Estimated by a model fitted to DFT

ML-predicted HSE06 gives the indium–manganese complex (InHf–MnHf) in m-HfO2 an Eb (positive = bound) for neutral pair from neutral constituents of 0.9 eV.